Estimates for ideal, clean interfaces

ML-estimated r²SCAN+rVV10 predicts that orthorhombic ScGe (111) on hexagonal TaB2 (0001) has a work of separation of 3.62 J/m^2.